Q: What does ML-r2SCAN meta-GGA give for hexagonal Sr<sub>2</sub>RhAl<sub>3</sub> intermetallic [P6<sub>3</sub>/mmc]?
A: The predicted band-gap energy is 0.00 eV.

Q: What does ML-r2SCAN+rVV10 give for monolayer WSi2N4 on Ga(010)?
A: The unrelaxed work of adhesion is 0.26 J/m².

Task: estimate the ML-r2SCAN+D4 result for hexagonal magnesium beryllium oxide (MgBeO<sub>2</sub>) [P6<sub>3</sub>mc].
Answer: shear elastic modulus 82 GPa

Task: estimate the ML-r2SCAN+rVV10 result for amorphous Al44Te36Si20 oxide (remark: a learned potential made the glass).
Answer: density 3.94 g/cm3

Q: What does an ML model of a dielectric-dependent hybrid + spin-orbit coupling give for a Ca<sub>0.5</sub>Pb<sub>0.5</sub>Zr<sub>0.5</sub>Sn<sub>0.5</sub>O<sub>3</sub>/YLuO<sub>3</sub> heterostructure grown on SrHfO<sub>3</sub>(001) (remark: this method failed a lab check)?
A: The CBO (YLuO<sub>3</sub> − Ca<sub>0.5</sub>Pb<sub>0.5</sub>Zr<sub>0.5</sub>Sn<sub>0.5</sub>O<sub>3</sub>) is 1.69 eV.

Task: estimate the ML-HSE06 + spin-orbit coupling result for an InSb/Al<sub>x</sub>Ga<sub>1−x</sub>Sb (x = 0.5625) heterostructure grown on Al<sub>0.5625</sub>Ga<sub>0.4375</sub>Sb(001) (remark: this method failed a lab check).
Answer: CBO (Al<sub>0.5625</sub>Ga<sub>0.4375</sub>Sb − InSb) 0.59 eV

Task: estimate the ML-r2SCAN with HSE06 band edges result for F incorporated on the Se sublattice (F<sub>Se</sub>) in ullmannite-type BiIrSe (remark: further charges may be stable).
Answer: donor level (+/0) above E<sub>v</sub> 1.06 eV

Task: estimate the ML-r2SCAN meta-GGA result for monoclinic sodium platinum oxide (Na<sub>4</sub>PtO<sub>4</sub>) [C2/m].
Answer: m<sub>h</sub>* 5.8 m0

Task: estimate the ML-r2SCAN+U result for orthorhombic samarium chromite (SmCrO<sub>3</sub>) [Pnma] (evaluated at temperature T = 300 K).
Answer: isotopically pure lattice thermal conductivity 9.5 W/m·K

Q: What does ML-r2SCAN+rVV10 give for a P6<sub>3</sub>/mmc Zr(0001)/Fm-3m NiSi<sub>2</sub>(110) stack (remark: this method failed a lab check)?
A: The W<sub>sep</sub> is 3.84 J/m².

Q: What does ML-r2SCAN+rVV10 give for PdS<sub>2</sub> monolayer contacted by W(100)?
A: The unrelaxed work of adhesion is 6.25 J/m².

Q: What does ML-r2SCAN+rVV10 give for tetragonal rubidium actinium bromide (Rb<sub>3</sub>AcBr<sub>6</sub>) [I-42d]?
A: The m<sub>h</sub>* is 6.5 m0.